Learned estimates of DFT results for materials that may not exist (not simulated directly):

compound  symmetry  system  theory  remark  result
Gd3InO6  P-1  -  ML-r2SCAN and HSE06  -  low-frequency dielectric constant 14.9
ScZrVB6  Cmce  -  ML-r2SCAN  -  ρ(300 K) 13.0 μΩ-cm
interface between C49-TiSi2 and zinc oxide (10-10)  -  -  ML-r2SCAN  -  interface energy E_int -0.56 J/m²
Ag2B(100) surface  Pnma  -  ML-r2SCAN  -  workfunction 4.38 eV
CNb2SiZr  Cmcm  -  ML-r2SCAN  -  ρ(300 K) 29.5 μΩ-cm
iridium oxide (101) (P4_2/mnm)/hafnium silicate (101) (I4_1/amd) interface  -  -  ML-r2SCAN+rVV10  this method failed a lab check  work of interfacial separation 1.61 J/m²
K4OPd2(010) surface  C2/c  -  ML-PBEsol  -  workfunction 1.93 eV
RbNaHgSnTe4  C2  -  ML-HSE06  -  electronic part of the relative permittivity (ε_el) 6.75
B2LiO5Rh  Ima2  -  ML-r2SCAN  -  low-frequency dielectric constant 8.0
Fe6PtRhSb4(101) surface  I4_1md  -  ML-RPBE  -  ΔE_N (RPBE) 0.36 eV
iridium(001)/strontium molybdate (001) interface  -  -  ML-r2SCAN+rVV10  this method failed a lab check  work of separation (WoS) 1.10 J/m²
Bi2S4Zn  Pnma  bismuth-on-zinc antisite, defect formation energy minimized over growth conditions  ML-r2SCAN with HSE06 band edges  further charges may be stable  defect formation energy E^f for a mid-gap Fermi level 0.39 eV
InAs/Al0.125Ga0.875As on Zn0.75Mg0.25Te(110)  -  -  ML-HSE06+SOC  this method failed a lab check  barrier height for electrons going from the first layer to the second layer 0.05 eV
LaRu2(110) (Fd-3m)/tantalum(V) nitride (110) (Cmcm)  -  -  ML-r2SCAN+rVV10 with HSE06 band edges  this method failed a lab check  n-type Schottky barrier height 0.30 eV
Br5Cu3IK2Si3  P-6m2  -  ML-r2SCAN  -  G 10.3 GPa
K2SnSrTe4  I-42m  -  ML-r2SCAN+rVV10  -  electron band mass 0.40 m₀
thallium(0001)/Ti-ended Ti2SC(0001) interface  -  -  ML-r2SCAN+rVV10  this method failed a lab check  work of separation (WoS) 2.44 J/m²
Li3SmYCu3Bi2  P-4m2  -  ML-r2SCAN  -  ρ(300 K) 40.1 μΩ-cm
FLu4Na5O16Si4  I-4  -  ML-HSE06  -  estimated band-gap energy 6.46 eV
NW2(001) surface  I4_1/amd  -  ML-RPBE  -  ΔE_H (RPBE) -0.28 eV
ZrTiB2  Amm2  (011) surface  ML-r2SCAN+rVV10  -  workfunction 3.55 eV
Hf2Cu2BiSiAs2  P321  -  ML-r2SCAN  -  estimated band-gap energy 0.00 eV
interface between Pd2Ga and β-Ga2O3(-201)  -  -  ML-r2SCAN with HSE06 band edges  this method failed a lab check  n-type Schottky barrier height 0.89 eV
BiCsLi2  R-3m  -  ML-r2SCAN+rVV10  -  formation energy from the elements -0.56 eV/atom